These calculated values have been blurred a little, so none is exact.

Note that the approximate r²SCAN minimum computed energy of the pair at 4.21 Å relative to the pair at its shortest separation (total charge -3) for a Li–vacancy defect pair (Li$_\text{Mg}$–V$_\text{Mg}$) in periclase (magnesium oxide) is -0.11 eV.
This section concerns P on Se's site next to P on Se's site in 2H-WSe2 (P63/mmc) (remark: P_Se–P_Se(-2) has its parts in two layers), whose minimum computed energy of the pair at 4.68 Å relative to the pair at its shortest separation (total charge -2) in approximate r²SCAN is about 0.1 eV.
The approximate r²SCAN functional places the minimum computed energy of the pair at 4.57 Å relative to the pair at its shortest separation (total charge -2) for an oxygen–zirconium divacancy (V$_\text{O}$–V$_\text{Zr}$) in m-zirconia at about 2.08 eV.
The approximate r²SCAN result for the minimum computed energy of the pair at 4.56 Å relative to the pair at its shortest separation (total charge +1) of an In–Mg defect pair (In$_\text{Zn}$–Mg$_\text{Zn}$) in wurtzite zinc oxide (P6$_{3}$mc) is -0.04 eV.
The minimum computed energy of the pair at 4.4 Å relative to the pair at its shortest separation (total charge -3) that approximate r²SCAN assigns to a C–Y defect pair (C$_\text{O}$–Y$_\text{Zr}$) in m-zirconia is -0.52 eV.
Note on a S–Si defect pair (S$_\text{N}$–Si$_\text{Al}$) in wurtzite aluminum nitride (P6$_{3}$mc): minimum computed energy of the pair at 3.64 Å relative to the pair at its shortest separation (total charge +2) with approximate r²SCAN is about -0.09 eV.
